Formula; Theory; Remark; Young's modulus (Y) [GPa]
amorphous Sb22Ta15Ga24Se39; ML-r2SCAN+rVV10; a learned potential made the glass; 44
glassy germanium-tellurium-sulfur (24 at.% Ge, 45 at.% Te and 31 at.% S); ML-r2SCAN+rVV10; a learned potential made the glass; 18
amorphous Si23Al49Se28; ML-r2SCAN+rVV10; a learned potential made the glass; 65
glassy Si23.6Mg9.1Ge3.6O63.6; ML-r2SCAN+rVV10; a learned potential made the glass; 74